Estimates, from a fitted model

For each compound: ML-estimated Debye temperature Θ_D [kelvin]; ML-estimated rigidity modulus [GPa]; ML-estimated formation energy [eV/at.]; ML-estimated volume per atom [Å³]; ML-estimated heat conductivity [W/(m K)]
As$_{4}$Bi$_{3}$Cu$_{6}$O$_{12}$ is 277 29.0 -1.0 14.36 1.01
PrRbTe$_{2}$ is 170 16.3 -1.6 39.1 1.53
Li2NiTe2O8 is 489 62 -1.5 10.60 3.59
GeNbNi$_{2}$ is 235 46.9 -0.43 13.13 10.0
Ca$_{41}$Ce$_{5}$ is 210 9.0 -0.05 42.9 31.5
Hg$_{4}$I is 81.9 7.2 -0.15 29.2 2.80
LiP$_{12}$Rh$_{4}$ is 496 76 -0.59 15.51 7.3
P$_{3}$Pd$_{3}$Pr is 286 48.6 -0.9 16.74 14.3
AgBTb is 286 47.2 -0.38 17.22 15.1
Al$_{9}$Ba$_{3}$Ir$_{5}$Si$_{9}$ is 353 61 -0.68 18.44 9.6
V$_{0.85}$Ta$_{0.15}$ is 327 44.0 -0.05 14.44 21.8
TiNbCN3 is 662 131 -1.0 9.96 10.7
ZrRuIrPt is 370 144 -0.75 15.49 34.5
Ti$_{0.6}$Cr$_{2.4}$Ga is 489 84 -0.19 13.51 7.4
LaOsSi3 is 378 68 -0.67 18.10 21.8
GaLaPt$_{3}$ is 238 53 -1.0 18.45 19.8
LuPd2 is 244 50 -0.9 17.68 24.8
Y2B3 is 618 101 -0.68 13.93 34.1
AlMo$_{5}$Sn$_{2}$ is 405 97 -0.10 16.47 13.6
Ag$_{2}$Al$_{2}$Cr$_{2}$S$_{3}$Te$_{7}$ is 181 16.6 -0.48 25.3 0.75
Mo14.8W0.2Se19 is 185 18.5 -0.55 22.1 1.99
BiCo is 244 54 0.10 18.64 15.9
Sr5In4Bi4.6Sb0.4 is 149 18.2 -0.68 33.4 3.43
BiLaOSTe is 195 25.8 -1.8 25.1 1.16
Re0.7W0.3C is 581 254 -0.11 10.19 36.6
C$_{0.25}$N$_{0.75}$ is 287 7.6 0.59 12.41 7.8
chromium selenide bromide is 213 16.7 -0.9 23.5 3.70
O$_{17}$Ti$_{9}$Tl$_{3}$ is 427 55 -2.9 12.90 2.18
Cr$_{6}$CsNaSe$_{10}$ is 240 27.5 -0.9 21.9 1.55
CoSiZr is 453 99 -0.9 14.81 8.1
Ca0.985Ba0.007Nb0.9Ta0.1O2.91 (Pm-3m) is 527 81 -3.1 12.31 23.0
As$_{5}$Be$_{3}$Ce$_{2}$Er is 304 47.7 -1.0 20.0 2.61